Machine-learning estimates, not calculations

| crystal | symmetry | system | theory | result |
|---|---|---|---|---|
| m-HfO2 | - | oxygen–vacancy defect pair (O_i–V_Hf) | ML-HSE | E_bind ((V_Hf–O_i)[4-] from V_Hf[4-] + O_i[0], isolated defects minus complex) 1.27 eV |
| wurtzite GaN | P63mc | Mn on Ga's site next to Zr on Ga's site | ML-predicted HSE | E_bind (Fermi energy at the conduction band edge, isolated defects minus complex) 0.61 eV |
| 2H-MoS2 | No. 194 | zirconium–titanium defect pair (Zr_Mo–Ti_Mo) | surrogate HSE | E_bind (Fermi energy at the conduction band edge, isolated defects minus complex) -1.57 eV |
| beta-Ga2O3 | C2/m | Li on Ga's site next to interstitial N | ML-HSE | E_bind ((Li_Ga–N_i)[-] from Li_Ga[2-] + N_i[+], isolated defects minus complex) 1.79 eV |
| w-AlN | - | iron–iron defect pair (Fe_Al–Fe_Al) | estimated HSE | E_bind ((Fe_Al–Fe_Al)[-] from Fe_Al[-] + Fe_Al[0], isolated defects minus complex) 0.28 eV |
| sphalerite ZnSe | - | selenium–carbon defect pair (Se_Zn–C_Se) | surrogate HSE | E_bind ((C_Se–Se_Zn)[2+] from C_Se[0] + Se_Zn[+] + h⁺, isolated defects minus complex) 1.2 eV |
| C-type Sc2O3 | - | nitrogen–manganese defect pair (N_i–Mn_i) | ML-estimated HSE | E_bind ((Mn_i–N_i)[5+] from Mn_i[3+] + N_i[2+], isolated defects minus complex) -1.15 eV |
| monoclinic ZrO2 | - | vanadium interstitial next to iodine on the oxygen site | estimated HSE | E_bind ((I_O–vanadium_i)[4+] from I_O[+] + vanadium_i[3+], isolated defects minus complex) -0.24 eV |
| hexagonal BN | - | chlorine–beryllium defect pair (Cl_N–Be_B) | ML-estimated HSE | E_bind ((Be_B–Cl_N)[0] from Be_B[-] + Cl_N[+], isolated defects minus complex) 2.09 eV |
| Si2N2O | No. 36 | strontium–phosphorus defect pair (Sr_Si–P_Si) | ML-predicted HSE | E_bind ((P_Si–Sr_Si)[+] from P_Si[+] + Sr_Si[0], isolated defects minus complex) 0.94 eV |
| 3C-SiC | No. 216 | vacancy–tellurium defect pair (V_Si–Te_Si) | ML-predicted HSE | E_bind (neutral defects, isolated defects minus complex) 3 eV |
| ZrSiO4 | No. 141 | lanthanum–copper defect pair (La_Zr–Cu_Si) | estimated HSE | E_bind (neutral defects, isolated defects minus complex) 0.69 eV |
| α-quartz SiO2 | P3221 | Cu on Si's site next to Sc on Si's site | surrogate HSE | E_bind (Fermi energy at the valence band edge, isolated defects minus complex) 1.13 eV |
| zinc-blende GaP | - | zirconium–molybdenum defect pair (Zr_Ga–Mo_Ga) | estimated HSE | E_bind (Fermi energy at the valence band edge, isolated defects minus complex) -0.51 eV |
| theta-Al2O3 | - | nitrogen–germanium defect pair (N_O–Ge_Al) | ML-estimated HSE | E_bind ((Ge_Al–N_O)[2-] from Ge_Al[-] + N_O[-], isolated defects minus complex) -0.32 eV |
| alpha-quartz GeO2 | P3121 | Be on Ge's site next to Fe on Ge's site | ML-estimated HSE | E_bind ((Be_Ge–Fe_Ge)[3-] from Be_Ge[2-] + Fe_Ge[-], isolated defects minus complex) -1.27 eV |